According to ML-r²SCAN, BiBa₄AsO (space group Cmcm) has a mean lattice thermal conductivity with one isotope of each element at 300 K by the Boltzmann equation in r2SCAN of 0.9 W/(m K).
At the ML-r2SCAN+rVV10 level, SnSiS₃ (space group P-31m) (for T = 300 K) shows an isotopically pure lattice thermal conductivity of 2.2 W/(m K).
According to ML-r²SCAN, Y₂Gd₂Si₂Se₅O₅ (space group P2₁/c) (for T = 300 K) has an isotopically pure lattice thermal conductivity of 1.2 W/(m K).
According to ML-r2SCAN+rVV10, AlGe8As (space group R3m) has a mean lattice thermal conductivity with one isotope of each element at 300 K by the Boltzmann equation in r2SCAN of 49 W/(m K).
According to ML-r2SCAN+rVV10, Na₂K₂SeS (space group P-1) (for T = 300 K) has an isotopically pure lattice thermal conductivity of 1.4 W/(m K).
According to ML-r²SCAN, CaTe (space group Fm-3m) (temperature: 300) has a mean lattice thermal conductivity with one isotope of each element at 300 K by the Boltzmann equation in r2SCAN of 12 W/(m K).
At the ML-r2SCAN+rVV10 level, AlNOF₄ (space group Pc) (for T = 300 K) shows an isotopically pure lattice thermal conductivity of 4 W/(m K).
At the ML-r²SCAN level, Gd₂OSeCl₂ (space group P6₃/m) (for T = 300 K) shows an isotopically pure lattice thermal conductivity of 2.0 W/(m K).